- Hf2 O9 P2 [C2/m]: ML-r2SCAN meta-GGA reflectance in the transparent region below the gap 0.077